Estimated by a model fitted to DFT

Crystal	Symmetry	Case	Functional	Remark	Charge-state transition level (0/-1) referenced to the VBM [eV]
monoclinic hafnium(IV) oxide	#14	barium–nitrogen complex (Ba$_{Hf}$–N$_{i}$)	estimated HSE06 hybrid DFT	shallow levels aren't counted	2.4